Task: estimate the ML-r²SCAN result for Fe87Zr8Co5 amorphous alloy (remark: a learned potential made the glass).
Answer: volumetric mass density 7.62 g/cm3

Task: estimate the ML-r²SCAN result for amorphous W55Ir45 (remark: a learned potential made the glass).
Answer: volumetric mass density 16.42 g/cm3